These calculated values have been blurred a little, so none is exact.

As for F on the O site paired with F on the O site (F_O–F_O) in cubic Y2O3 (Ia-3, #206), the energy of the lowest-lying structure found with net charge +2 and pair distance 4.57 Å, referenced to the closest pair with approximate r²SCAN comes out at about -0.02 eV.
Going by approximate r²SCAN, the energy of the lowest-lying structure found with net charge +1 and pair distance 4.2 Å, referenced to the closest pair for Mg on Sc's site next to a vacancy of O in cubic Sc2O3 (Ia-3) should be about 0.3 eV.
When O on the P site paired with Te on the P site (O_P–Te_P) in 3C-GaP is treated with approximate r²SCAN, the energy of the lowest-lying structure found with net charge +2 and pair distance 5.45 Å, referenced to the closest pair is about 0.13 eV.
Note on O on the N site paired with Zr on the Al site (O_N–Zr_Al) in wurtzite AlN (P6_3mc, #186): energy of the lowest-lying structure found with net charge +2 and pair distance 3.08 Å, referenced to the closest pair with approximate r²SCAN is 0.29 eV.
The approximate r²SCAN result for the energy of the lowest-lying structure found with net charge +3 and pair distance 4.7 Å, referenced to the closest pair of Ga on Mg's site next to a vacancy of O in MgO (Fm-3m) is about 0.1 eV.
For reference, the approximate r²SCAN energy of the lowest-lying structure found with net charge +1 and pair distance 4.64 Å, referenced to the closest pair for N on the O site paired with a vacancy on the O sublattice (N_O–V_O) in cubic In2O3 is 0.4 eV.
Evaluating the energy of the lowest-lying structure found with net charge -1 and pair distance 4.71 Å, referenced to the closest pair for substitutional Al paired with substitutional C (Al_Ge–C_Ge) in α-Ge with approximate r²SCAN gives 0.5 eV.
